Values estimated by a neural network for materials that may not exist (not first-principles results).

crystal; symmetry; method; lowest energy among non-FM spin configurations, referenced to FM [meV per magnetic atom]
Th2MnPt2; Immm; ML-DFT-r2SCAN; -41
hexagonal Sc2CoAl3; P6_3/mmc; ML-DFT-r2SCAN; -5
monoclinic Ni7Mo6Rh2S18O12; P2_1; ML-r2SCAN+U; -24
orthorhombic MgCePd2; Pmmn; ML-DFT-r2SCAN; 0